Estimates for ideal, clean interfaces

Within ML-predicted r²SCAN+rVV10, palmierite-type Sr3V2O8(0001) deposited on tetragonal MnF2(101) is found to have a W_sep of 0.74 J/m².
cubic YbHg(100) deposited on tetragonal CoPt(001) was studied in ML-predicted r²SCAN+rVV10, where its W_sep equals 3.19 J/m².
Ca(001) on Al-ended AlB2(0001) (aluminium diboride structure) was studied in ML-predicted r²SCAN+rVV10 (remark: this method has passed no lab check, and failed one on pairs that react), where its W_sep equals 1.4 J/m².
P63/mmc TiSe(10-10) on C2/m MgMoO4(110) was studied in ML-predicted r²SCAN+rVV10 (remark: this method failed a lab check: work of separation), where its W_sep equals 0.22 J/m².
C15 NdMg2(110) deposited on α-GaGeTe(0001) was studied in ML-predicted r²SCAN+rVV10 (remark: this method failed a lab check: work of separation), where its W_sep equals 0.96 J/m².
Within ML-predicted r²SCAN+rVV10, tetragonal Mo5Ge3(100) deposited on fcc Cu(100) is found to have a W_sep of 2.62 J/m².
Within ML-predicted r²SCAN+rVV10, AgMg(110) in contact with Hf-terminated orthorhombic perovskite-structured SrHfO3(101) (remark: this method failed a lab check: a work of adhesion's change between two substrates) is found to have a W_sep of 1.13 J/m².
rhombohedral PdCoO2(0001) deposited on tetragonal Bi2O2Se(103) was studied in ML-predicted r²SCAN+rVV10 (remark: this method failed a lab check: work of separation), where its W_sep equals 2.5 J/m².
Within ML-predicted r²SCAN+rVV10, orthorhombic YGe(001) deposited on α-Al(110) is found to have a W_sep of 1.9 J/m².
Aem2 Ta3S2(010) on P-421c Pd4Se(110) was studied in ML-predicted r²SCAN+rVV10, where its W_sep equals 1.81 J/m².
tetragonal MoO2(100) deposited on tetragonal NbPd3(112) was studied in ML-predicted r²SCAN+rVV10, where its W_sep equals 2.34 J/m².
Within ML-predicted r²SCAN+rVV10, monoclinic CuAl(11-2) deposited on body-centered tetragonal In(001) is found to have a W_sep of 1.69 J/m².
I4/mmm TiH2(101) on P-3m1 Mg3Sb2(10-11) was studied in ML-predicted r²SCAN+rVV10 (remark: this method failed a lab check: work of separation), where its W_sep equals 0.83 J/m².
Pnma SrNbO3(010) on P-4m2 AlInAs2(001) [zincblende (100)] was studied in ML-predicted r²SCAN+rVV10 (remark: this method failed a lab check: work of separation), where its W_sep equals 1.45 J/m².
α-GaGeTe(0001) deposited on rhombohedral RbHoO2(10-14) was studied in ML-predicted r²SCAN+rVV10, where its W_sep equals 0.31 J/m².
Within ML-predicted r²SCAN+rVV10, hexagonal C(0001) deposited on body-centered tetragonal In(110) is found to have a W_sep of 0.3 J/m².